the Ge(110)/MgCu2 interface was studied in ML-r2SCAN meta-GGA, where its interface energy equals 0.6 J/m2. Hf3Si2 on 6H-SiC(000-1) was studied in ML-r2SCAN meta-GGA, where its interface energy equals 1.8 J/m2. Within ML-r2SCAN meta-GGA, the GaSb(110)/Au3In interface is found to have an interface energy of 0.3 J/m2. the CdSe(0001)/Y5Sn3 interface was studied in ML-r2SCAN meta-GGA, where its interface energy equals -1.6 J/m2.